{"compound": "Dy4Bi3SbAu4", "space_group": "Amm2", "system": "(011) surface", "method": "ML-r²SCAN", "surface energy [J/m²]": 0.8}
{"compound": "(001) monoclinic GaMg2NaTe4 surface", "space_group": "C2/m", "method": "ML-r²SCAN", "surface energy [J/m²]": 0.2}
{"compound": "rhombohedral ZnIn2S4 (zinc thioindate)", "space_group": "R-3m", "system": "(10-14) surface", "method": "ML-r2SCAN+rVV10", "surface energy [J/m²]": 0.4}
{"compound": "(001) monoclinic BiAl5ScHO11 surface", "space_group": "P2_1", "method": "ML-r²SCAN", "surface energy [J/m²]": 1.2}
{"compound": "(001) tetragonal Ga2CdSiP4 surface", "space_group": "I-4m2", "method": "ML-r²SCAN", "surface energy [J/m²]": 1.0}
{"compound": "(301) tetragonal Pt2Ti3 surface", "space_group": "P4/mbm", "method": "ML-r²SCAN", "surface energy [J/m²]": 2.0}
{"compound": "(10-11) rhombohedral HgAg2Y24Ge16Te5S2 surface", "space_group": "R-3m", "method": "ML-r²SCAN", "surface energy [J/m²]": 1.0}
{"compound": "(001) monoclinic CoCsPO4 surface", "space_group": "P2_1/c", "method": "ML-r2SCAN+U+rVV10", "surface energy [J/m²]": 0.4}